Please note that all values here are machine-learned estimates of the indicated method's results, not actual calculations or measurements. Some random noise has been added.

ML-r2SCAN puts the dopant segregation energy (best interface site relative to the semiconductor interior, negative if the interface is preferred) for a single Sc interstitial at the Ni3Ge/Ge(001) interface (remark: an idealized interface) at about -3.2 eV.
The value we adopt for the ML-r2SCAN interface segregation energy of substitutional Be located at the Si(001)/amorphous Sc0.8Y0.2O1.5 boundary (remark: an idealized interface; a learned potential made the glass) is -1.20 eV.
ML-r2SCAN segregation energy (final minus initial energy as the dopant leaves the semiconductor interior for the best interface site) for an interstitial Al atom at the interface that SiGe(001) forms with amorphous Hf0.7Al0.3O1.59N0.18 (remark: an idealized interface; a learned potential made the glass): -3.8 eV.
Next is a single Mn interstitial at the interface that Si(110) forms with IrSi (remark: an idealized interface), where ML-r2SCAN puts the segregation energy (energy change on moving the dopant from inside the semiconductor to its most stable interface site) at about -2.2 eV.
Property: bulk-to-interface transfer energy (dopant energy at the best interface site minus that in the semiconductor); system: substitutional As on the Si site at the plane of contact between amorphous HfO1.22N0.52 and SiGe(001) (remark: an idealized interface; a learned potential made the glass); ML-r2SCAN value: -0.55 eV.
Turning to a substitutional Sb atom at an interface site in the HfSi2/Ge(001) stack (remark: an idealized interface), the ML-r2SCAN best-site segregation energy (interface minus semiconductor interior) amounts to -1.2 eV.
Estimated interfacial segregation energy (energy at the preferred interface site, taking the semiconductor interior as zero) for an interstitial Cl atom at the interface between Pd2Ge and Ge(111) (remark: an idealized interface) (ML-r2SCAN): -2.45 eV.
This section concerns the alpha-FeSi2/Ge(001) heterointerface hosting the Te_Ge substitutional defect (remark: an idealized interface), whose interfacial dopant segregation energy in ML-r2SCAN is -2.4 eV.
With ML-r2SCAN, the interface segregation energy (lowest-energy interface site minus semiconductor bulk site) for S occupying one Si site placed at the TaPt2-on-Si(001) interface (remark: an idealized interface) is -2.4 eV.
For H at an interstitial site placed at the ScGe-on-Si(110) interface (remark: an idealized interface), we find the ML-r2SCAN minimum segregation energy (interface minus semiconductor interior, at the most favourable site) to be -1.49 eV.
The segregation energy (dopant energy at the best interface site minus that inside the semiconductor) obtained with ML-r2SCAN for Bi on the Si sublattice in the interfacial region of Pt3In/Si(110) (remark: an idealized interface) is -0.88 eV.
Our ML-r2SCAN estimate of the energy of segregation (dopant at the optimal interface site minus dopant in the semiconductor) for one Ta atom in an interstitial position at the interface of Gd3Si5 on Ge(111) (remark: an idealized interface) is -3.5 eV.
The interface segregation energy (lowest-energy interface site minus semiconductor bulk site) that ML-r2SCAN assigns to interstitial Ru in the interfacial region of NiGe/SiGe(110) (remark: an idealized interface) is -1.9 eV.
The predicted interface segregation energy (lowest-energy interface site minus semiconductor bulk site) for a substitutional Be atom at the junction of amorphous Y0.8Al0.2O1.5 and Si(001) (remark: an idealized interface; a learned potential made the glass), using ML-r2SCAN, is -1.2 eV.
We consider the Pt2Sn3/Si(001) heterointerface hosting Ta at an interstitial site (remark: an idealized interface), for which the ML-r2SCAN segregation energy (best interface site versus semiconductor bulk, negative values favour pile-up) is -2.0 eV.
